{"formula": "YInO3", "sg": "Pnma", "case": "neutral In vacancy, In-rich", "xc": "ML-DFT (r2SCAN)", "formation energy [eV]": 8.13}
{"formula": "MoRh/a-SiO2 interface", "xc": "ML-DFT (r2SCAN)", "remark": "a learned potential made the glass", "unrelaxed work of separation [J/m²]": 1.09}
{"formula": "(010) Mg3(AsO4)2·8H2O surface", "sg": "No. 15", "xc": "ML-r2SCAN+rVV10", "surface energy [J/m²]": 0.59}
{"formula": "amorphous SiTiNaOx (Si:Ti:Na = 88:7:5)", "xc": "ML-DFT (r2SCAN)", "remark": "a learned potential made the glass", "static dielectric constant": 4.41}
{"formula": "In0.6875Ga0.3125P/Si0.96875Sn0.03125 on Ge(001)", "xc": "ML-HSE06+SOC", "remark": "this method failed a lab check", "hole barrier from the first layer into the second [eV]": -0.31}
{"formula": "MgW/a-HfO2 interface", "xc": "ML-DFT (r2SCAN)", "remark": "a learned potential made the glass; this method failed a lab check", "effective work function [eV]": 3.31}
{"formula": "(11-20) HN2OReZn surface", "sg": "No. 160", "xc": "ML-r2SCAN+rVV10", "ionization potential [eV]": 4.81}
{"formula": "single-layer SnSe contacted by AuIn2(111)", "xc": "ML-r2SCAN+rVV10 with HSE06 band edges", "remark": "this method failed a lab check", "electron barrier [eV]": 0.65}
{"formula": "BiP", "sg": "No. 216", "case": "missing phosphorus atom", "xc": "ML-hybrid DFT (HSE06)", "remark": "further charges may be stable", "transition level above valence band (+1/0) [eV]": 0.47}
{"formula": "P21/m HfSe3(001) on Cmc21 BaZnF4(110)", "xc": "ML-r2SCAN+rVV10 with HSE06 band edges", "valence offset (film less substrate) [eV]": 2.57}
{"formula": "Hf2N2O3Ti", "sg": "No. 36", "xc": "ML-hybrid DFT (HSE06)", "electronic permittivity": 5.43}
{"formula": "a-SiO2/a-HfO2 (oxide layer: 75% Ag + 25% Mo)", "xc": "ML-DFT (r2SCAN)", "remark": "a learned potential made the glass; this method failed a lab check; the HfO2 is largely crystalline", "threshold shift [V]": -0.859}
{"formula": "single-layer PbI2 contacted by Nb2CS2", "xc": "ML-r2SCAN+rVV10 with HSE06 band edges", "remark": "this method failed a lab check", "electron barrier [eV]": 1.57}
{"formula": "amorphous Tm0.7Gd0.3O1.29N0.14 on GaN", "xc": "ML-r2SCAN with hybrid band edges", "remark": "a learned potential made the glass; this method failed a lab check; 4f levels left out", "electron barrier [eV]": 1.33}
{"formula": "monolayer ZrS2 on Ir(100)", "xc": "ML-r2SCAN+rVV10", "unrelaxed work of separation [J/m²]": 2.34}
{"formula": "Se16SiW7", "sg": "No. 187", "xc": "ML-r2SCAN and r2SCAN+rVV10", "static dielectric constant": 12.5}
{"formula": "TiO2(101) [P42/mnm]/Bi2Te3(0001) [R-3m]", "xc": "ML-r2SCAN+rVV10", "remark": "this method failed a lab check", "work of separation [J/m²]": 0.29}
{"formula": "bcc Cr", "case": "Mn at infinite dilution", "xc": "ML-DFT (r2SCAN)", "heat of solution from its element [eV]": 0.26}
{"formula": "(210) Al2Ba6S surface", "sg": "No. 14", "xc": "ML-DFT (r2SCAN)", "surface energy [J/m²]": 0.40}
{"formula": "Cs2MoSe4", "sg": "Pnma", "case": "(001) surface", "xc": "ML-r2SCAN+rVV10", "ionization potential [eV]": 4.74}
{"formula": "As5Br12I8P15Sr40", "sg": "No. 55", "xc": "ML-r2SCAN+rVV10", "mean electron effective mass [electron masses]": 0.53}
{"formula": "AsGaSZn", "sg": "No. 160", "case": "interstitial hydrogen atom, in the growth limit that most favours this defect", "xc": "ML-r2SCAN with HSE06 band edges", "remark": "further charges may be stable", "formation energy with Fermi level in mid gap [eV]": 1.98}
{"formula": "H4K2Zn", "sg": "No. 11", "xc": "ML-DFT (r2SCAN)", "predicted band gap [eV]": 4.52}
{"formula": "PdPtSrZn9", "sg": "No. 44", "xc": "ML-DFT (r2SCAN)", "plasma frequency [eV]": 4.96}
{"formula": "Al3InMgO9Si", "sg": "No. 161", "xc": "ML-DFT (r2SCAN)", "electronic permittivity by r2SCAN": 3.15}
{"formula": "AuSeZr3", "sg": "No. 63", "xc": "ML-r2SCAN+rVV10", "shear modulus [GPa]": 46.1}
{"formula": "LaIn0.75Al0.25O3/KSb0.5Ta0.5O3 heterojunction on LaInO3(001)", "xc": "an ML model of a dielectric-dependent hybrid+SOC", "remark": "this method failed a lab check", "hole barrier from the first layer into the second [eV]": 0.33}
{"formula": "(100) MgN2O6 surface", "sg": "No. 60", "case": "from the bulk band edges", "xc": "ML-hybrid DFT (HSE06)", "ionization potential [eV]": 9.61}
{"formula": "(310) Co29Fe15Ni21Si15 surface", "sg": "No. 204", "xc": "ML-DFT (r2SCAN)", "work function [eV]": 4.57}
{"formula": "Li(110) [Im-3m]/Bi2MoO6(100) [Pca21]", "xc": "ML-r2SCAN+rVV10", "remark": "this method failed a lab check", "work of separation [J/m²]": 2.77}
{"formula": "La2Sn2O7(100) [Fd-3m]/CuInSe2(101) [I-42d] stack", "xc": "ML-r2SCAN+rVV10 with HSE06 band edges", "valence offset (film less substrate) [eV]": -2.19}
{"formula": "In0.4375Ga0.5625As/In0.125Ga0.875As0.875P0.125 on AlSb(001)", "xc": "ML-HSE06+SOC", "remark": "this method failed a lab check", "hole barrier from the first layer into the second [eV]": -0.09}